Task: estimate the ML-r2SCAN+rVV10 result for I4/mmm In(001) on Pmc21 ScAlN2(010) [wurtzite (10-10)].
Answer: shortest distance across 2.25 Å